Output of a DFT surrogate for real and hypothetical materials:

Calculations on hydrogen at an interstitial site in potassium tellurite in P-3 with ML-DD-RSH-CAM (remark: further charges may be stable) yield an acceptor ionization energy (0/-) of 5.01 eV.